Estimated by a model fitted to DFT

formula; system; theory; binding energy for all-neutral constituents [eV]
monoclinic HfO2; Li on Hf's site next to interstitial Fe; ML-predicted HSE06; 7.08